Surrogate-model predictions

ML-predicted r2SCAN+rVV10 run on monoclinic MoO2(010)/Ta5Ge3(101) interface finished: work of separation W_sep = 2.4 J m-2
ML-predicted r2SCAN+rVV10 run on Ag3Sn(021)/Pt2Ge(11-21) interface finished: work of separation W_sep = 2.1 J m-2